Within ML-HSE06, a V_{K} center in KScSnBr6 in P-31c (remark: further charges may be stable) is found to have an acceptor level (0/−) above Ev of 0.62 eV.
Within ML-r²SCAN+rVV10, Cs4AlTlGaBi5 in C2 is found to have an estimated Eg of 0.65 eV.